Learned estimates of DFT results:

Q: What does ML-DFT-r2SCAN give for the (130) surface plane of In₄RhCa (space group Cmcm, No. 63)?
A: The work function is 3.93 eV.

Q: What does ML-r2SCAN+rVV10 give for the 1L-α-In₂Se₃ (octahedral In down)/Mg (0001) interface?
A: The unrelaxed work of separation is 3.43 J/m².

Task: estimate the ML-r2SCAN+rVV10 and HSE06 result for Mg₄I₃Cl₃O (space group Pc, No. 7).
Answer: static permittivity 7.5

Q: What does ML-DFT-r2SCAN give for a neutral Rh vacancy in Rh2Si (space group Pnma) (Rh-rich)?
A: The defect formation energy is 1.43 eV.